Machine-learning estimates, not calculations

| formula | symmetry | case | theory | remark | result |
|---|---|---|---|---|---|
| wurtzite GaN | P63mc | La on Ga's site next to a vacancy of Ga | ML-HSE06 | - | binding energy (positive if they attract) (Fermi level at mid-gap) 1.13 eV |
| monoclinic O₂Zr | P2₁/c, no. 14 | Re hopping between interstitial positions, singly positive | estimated r2SCAN | - | migration barrier 3.17 eV |
| 3C-CSi | F4̄3m, no. 216 | Va_{Si}-mediated O_{Si} diffusion, net charge 0 | surrogate r2SCAN | - | migration barrier 6.41 eV |
| GaSb | - | complex of substitutional Si on the Ga site and substitutional C on the Ga site | ML-predicted HSE06 | - | binding energy (positive if they attract) (Fermi level at the valence band's top) -0.13 eV |
| alpha-quartz O₂Si | P3₂21, no. 154 | complex of substitutional Te on the O site and substitutional Sn on the Si site | estimated HSE06 | - | binding energy (positive if they attract) (Sn_Si(0) + Te_O(+2) + 2 h⁺ → Sn_Si–Te_O(+4)) 2.17 eV |
| hexagonal BN | P6₃/mmc, no. 194 | La hopping between interstitial positions, singly positive | ML-estimated r2SCAN | - | migration barrier 0.47 eV |
| 2H-Se₂W | P6₃/mmc, no. 194 | complex of substitutional La on the W site and substitutional Cd on the W site | ML-HSE06 | shallow levels aren't counted | transition level above valence band (-1/-2) 0.92 eV |
| m-HfO₂ | - | complex of substitutional Nb on the Hf site and substitutional Cu on the Hf site | ML-HSE06 | - | binding energy (positive if they attract) (Cu_Hf(-3) + Nb_Hf(+1) → Cu_Hf–Nb_Hf(-2)) 1.07 eV |
| 2H-S₂W | - | complex of substitutional O on the S site and substitutional Ca on the W site | ML-HSE06 | shallow levels aren't counted | transition level above valence band (0/-1) 0.34 eV |
| GaP | - | complex of substitutional Sn on the Ga site and substitutional N on the P site | ML-predicted HSE06 | shallow levels aren't counted | transition level above valence band (+1/0) 1.97 eV |
| cubic BAs | F-43m | interstitial H next to interstitial Li | ML-HSE06 | - | binding energy (positive if they attract) (H_i(+1) + Li_i(+1) → H_i–Li_i(+2)) -0.19 eV |
| A-La₂O₃ | - | complex of an O interstitial and substitutional C on the O site | estimated HSE06 | - | binding energy (positive if they attract) (C_O(+4) + O_i(-2) → C_O–O_i(+2)) 3.27 eV |
| rutile SnO2 | P42/mnm | Hf on Sn's site next to N on O's site | ML-HSE06 | - | binding energy (positive if they attract) (Hf_Sn(0) + N_O(+5) → Hf_Sn–N_O(+5)) 0.53 eV |
| zinc-blende InP | F-43m | Mn on In's site next to O on P's site | ML-estimated HSE06 | shallow levels aren't counted | transition level above valence band (+1/0) 0.21 eV |
| beta-Ga₂O₃ | - | complex of K at an interstitial site and substitutional Sr on the Ga site | estimated HSE06 | - | binding energy (positive if they attract) (Fermi level at mid-gap) 0.6 eV |
| cuprite Cu₂O | Pn3̄m, no. 224 | N hopping between interstitial positions, net charge 0 | surrogate r2SCAN | - | migration barrier 1.09 eV |
| beta-Si3N4 | P63/m | P on N's site next to interstitial O | ML-HSE06 | shallow levels aren't counted | transition level below conduction band (+2/+1) 4.76 eV |
| CuAu-I ordered InGaAs2 | P-4m2 | Ba on Ga's site next to C on As's site, an ordered alloy | ML-HSE06 | shallow levels aren't counted | transition level below conduction band (0/-1) 0.18 eV |
| CdTe | - | Va_{Te}-mediated C_{Te} diffusion, doubly positive | ML-predicted r2SCAN | - | migration barrier 1.31 eV |
| Y2O3 | Ia-3 | Hf migration by the vacancy mechanism, bixbyite, on Y's site, paired with a vacancy of Y, charge -2 | ML-predicted r2SCAN | - | migration barrier 3.19 eV |
| Si | - | complex of Li at an interstitial site and a substitutional Sb impurity | ML-estimated HSE06 | shallow levels aren't counted | transition level above valence band (+2/0) 0.99 eV |
| diamond-cubic Ge | Fd-3m | B on Ge's site next to interstitial C | ML-estimated HSE06 | - | binding energy (positive if they attract) (between neutral defects) 1.47 eV |
| orthorhombic N₂OSi₂ | Cmc2₁, no. 36 | Ta hopping between interstitial positions, net charge 0 | surrogate HSE06 | - | migration barrier 0.86 eV |
| wurtzite BeO | P63mc | Si on O's site next to interstitial Li | ML-HSE06 | - | binding energy (positive if they attract) (Si_O(-2) + Li_i(-1) → Si_O–Li_i(-3)) 0.42 eV |
| rhombohedral AlLaO₃ | R3̄c, no. 167 | complex of substitutional Nb on the La site and substitutional C on the O site | estimated HSE06 | - | binding energy (positive if they attract) (C_O(-2) + Nb_La(-1) → C_O–Nb_La(-3)) 0.51 eV |
| HfSiO4 | I41/amd | Co migration by the interstitial mechanism, zircon-type, charge +3 | surrogate r2SCAN | - | migration barrier 0.84 eV |
| SeZn | - | Sb hopping between interstitial positions, triply positive | ML-r2SCAN | - | migration barrier 1.19 eV |
| sphalerite (SZn) | - | complex of Fe at an interstitial site and substitutional Sc on the Zn site | ML-estimated HSE06 | - | binding energy (positive if they attract) (Fermi level at mid-gap) -0.21 eV |
| ordered Hf₀.₅Zr₀.₅O₂ | Pc, no. 7 | complex of substitutional Si on the Hf site and substitutional S on the O site, ordered alloy structure | ML-predicted HSE06 | shallow levels aren't counted | transition level above valence band (+4/+2) 1.96 eV |
| wurtzite ZnO | P63mc | Hf on Zn's site next to N on O's site | estimated HSE06 | - | binding energy (positive if they attract) (Hf_Zn(+2) + N_O(0) → Hf_Zn–N_O(+2)) 0.15 eV |
| anatase TiO2 | I41/amd | P on Ti's site next to interstitial H | surrogate HSE06 | - | binding energy (positive if they attract) (Fermi level at the conduction band's bottom) 0.61 eV |
| InGaZnO4 | P2/m | Ti migration by the interstitial mechanism, ordered crystalline, charge +2 | estimated HSE06 | - | migration barrier 1.11 eV |